Estimates for ideal, clean interfaces

## TaSi2(0001)/KYS2(0001) interface
ML-estimated r2SCAN+rVV10 results
remark: this method failed a lab check: work of separation
work of separation: 0.28 J/m²

## I4/mcm Zr2Ni(101) on Cmcm InI(111)
ML-estimated r2SCAN+rVV10 results
remark: this method failed a lab check: work of separation
work of separation: 1.77 J/m²

## Mo2C(111)/Sn(100) interface
ML-estimated r2SCAN+rVV10 results
remark: this method has passed no lab check, and failed one on pairs that react
work of separation: 2.55 J/m²

## Pm-3m Ti3AlN(100) on Fm-3m LiF(100)
ML-estimated r2SCAN+rVV10 results
remark: this method failed a lab check: work of separation
work of separation: 1.13 J/m²